Approximate values from a learned model for real and hypothetical materials (not simulated directly)

Task: estimate the ML-DFT-r2SCAN result for Y₂K₂SeS₃ in #8.
Answer: static dielectric constant 12

Task: estimate the ML-r²SCANh result for tin ruthenium sulfide (SnRuS₃) in #62.
Answer: static dielectric constant 22

Q: What does ML-r²SCAN+U and HSE06 give for CoMoAsO₇ in #148?
A: The static dielectric constant is 8.

Q: What does ML-DFT-r2SCAN give for PbZnVO4(OH) in Pnma?
A: The static dielectric constant is 20.

Q: What does ML-DFT-r2SCAN give for Al₄Si₃O₁₂ in #6?
A: The static dielectric constant is 5.9.

Q: What does ML-r²SCAN+U+rVV10, with HSE06's ε∞ give for Sr2TiWO6 in P1?
A: The static dielectric constant is 31.

Q: What does ML-DFT-r2SCAN give for AgAuGa2S4 in I-4?
A: The static dielectric constant is 12.

Q: What does ML-DFT-r2SCAN give for Sr₂InMoO₅N in #36?
A: The static dielectric constant is 12.

Task: estimate the ML-r²SCAN+U and HSE06 result for strontium magnesium nickel fluoride (SrMgNiF₆) in #163.
Answer: static dielectric constant 5.9

Q: What does ML-DFT-r2SCAN give for barium strontium zirconium oxide (BaSr₃Zr₄O₁₂) in #107?
A: The static dielectric constant is 59.

Q: What does ML-r²SCANh give for magnesium beryllium sulfide (Mg₃BeS₄) in #121?
A: The static dielectric constant is 7.

Q: What does ML-r²SCAN and r²SCAN+rVV10 give for Ge₃TeO₆ in #15?
A: The static dielectric constant is 9.

Q: What does ML-DFT-r2SCAN give for brownmillerite C2A?
A: The static dielectric constant is 12.

Q: What does ML-DFT-r2SCAN give for lutetium ruthenium oxide (LuRuO₄) in #14?
A: The static dielectric constant is 34.

Task: estimate the ML-r²SCAN and r²SCAN+rVV10 result for copper mercury indium sulfide (CuHg₂InS₄) in #121.
Answer: static dielectric constant 19

Q: What does ML-DFT-r2SCAN give for strontium palladium sulfide (SrPd₂S₄) in #11?
A: The static dielectric constant is 16.

Task: estimate the ML-r²SCAN and r²SCAN+rVV10 result for GaAl2As3 in I-4m2.
Answer: static dielectric constant 11

Task: estimate the ML-DFT-r2SCAN result for barium yttrium copper oxide (BaYCuO₃) in #14.
Answer: static dielectric constant 16

Q: What does ML-r²SCAN and r²SCAN+rVV10 give for IrSiS in #14?
A: The static dielectric constant is 17.

Q: What does ML-r²SCAN+U and HSE06 give for potassium vanadium trioxide in #57?
A: The static dielectric constant is 8.

Task: estimate the ML-r²SCAN+U result for NiIn2O5 in P21/c.
Answer: static dielectric constant 18

Q: What does ML-r²SCAN+U, with HSE06's ε∞ give for Ba2Ti3O9 in P21?
A: The static dielectric constant is 23.

Task: estimate the ML-DFT-r2SCAN result for K₃SbF₈ in #186.
Answer: static dielectric constant 5.8

Task: estimate the ML-r²SCANh result for Ni2HgZn2Se5 in I-4m2.
Answer: static dielectric constant 13

Q: What does ML-DFT-r2SCAN give for zinc titanium oxide (Zn₂TiO₅) in #44?
A: The static dielectric constant is 8.

Task: estimate the ML-DFT-r2SCAN result for Sr₄GeSiSb₄O₁₄ in #1.
Answer: static dielectric constant 12

Q: What does ML-r²SCAN and HSE06 give for strontium silver fluoride (Sr₂AgF₈) in #71?
A: The static dielectric constant is 8.

Task: estimate the ML-DFT-r2SCAN result for Zn₃CdGeSb₂S₈ in #105.
Answer: static dielectric constant 15

Task: estimate the ML-r²SCAN and r²SCAN+rVV10 result for intermetallic CsRbGa₃ in #139.
Answer: static dielectric constant 18

Q: What does ML-r²SCAN and r²SCAN+rVV10 give for beryllium cadmium bismuth selenide (BeCdBi₈Se₁₄) in #164?
A: The static dielectric constant is 57.

Task: estimate the ML-r²SCAN and HSE06 result for Ba₇Zn₂Re₄Sn₂O₂₁ in #194.
Answer: static dielectric constant 20

Task: estimate the ML-r²SCAN+rVV10 and HSE06 result for Rb4CrAgSeBr6 in P1.
Answer: static dielectric constant 6.4